Estimates, from a fitted model

Columns: ML-estimated bandgap [eV]; ML-estimated Debye temperature Θ_D [K]
Ga3Cl8 = 5.6, 150
KIn(SnSe3)2 = 1.8, 160
K2Sr4SeS2O6 = 2.9, 300
YLuTa2O8 = 4.9, 420
Pnma CuMoO3 = 0.9, 400
cubic KI0.6Br0.4 (Fm-3m) = 6.1, 140
CoClO = 2.7, 290
Na5O17Sr2V5 = 3.1, 370